Machine-learning estimates, not calculations

crystal & functional & remark & work of separation [J/m²] \\
\hline
Pnma TiB(001) on P6/mmm TiB2(10-12) & estimated r2SCAN+rVV10 & - & 6.7 \\
P6_3/mcm Y5Ge3(10-10) on P-62m NaO(10-10) & estimated r2SCAN+rVV10 & this method failed a lab check: work of separation & 4.8 \\
Fm-3m TaN(100) on Im-3m Cs(100) & estimated r2SCAN+rVV10 & - & 0.4 \\
Fm-3m CoSi2(111) on Pm-3m HoRh(111) & estimated r2SCAN+rVV10 & - & 3.9 \\
P2_1/c MoO2(010) on Im-3m Cr(100) & estimated r2SCAN+rVV10 & - & 2.4 \\
Pm-3m TiRe(111) on Pnma LaAsTe(001) & estimated r2SCAN+rVV10 & this method failed a lab check: work of separation & 2.8 \\
Fd-3m Ca2Nb2O7(110) on P-3m1 Pr2O2Se(0001) & estimated r2SCAN+rVV10 & - & 0.9 \\
Fd-3m NdMg2(111) on Fm-3m SrSe(100) & estimated r2SCAN+rVV10 & this method failed a lab check: work of separation & 0.8 \\
R-3m Sb2Te3(0001) on R-3 SbI3(0001) & estimated r2SCAN+rVV10 & - & 0.3 \\
Cmce CoGe2(201) on P6/mmm HfB2(0001) & estimated r2SCAN+rVV10 & - & 4.7 \\
P6_3/mmc Re(10-10) on R-3m CuAlO2(01-12) & estimated r2SCAN+rVV10 & this method failed a lab check: work of separation & 1.9 \\
I4_1/amd LuPO4(100) on I4_1/amd ZrSiO4(100) & estimated r2SCAN+rVV10 & - & 2.3 \\
R-3m MgCN2(01-12) on P4_2/mnm MgF2(100) & estimated r2SCAN+rVV10 & - & 0.5 \\
I4/mmm Gd2BiO2(103) on P-6m2 WC(10-10) & estimated r2SCAN+rVV10 & - & 1.8 \\
I4_1/amd MoB(001) on R-3m CuCrO2(1-102) & estimated r2SCAN+rVV10 & this method failed a lab check: work of separation & 2.3 \\
I4/mcm Cr5B3(101) on Pm-3m CsPbCl3(100) & estimated r2SCAN+rVV10 & this method failed a lab check: work of separation & 1.5 \\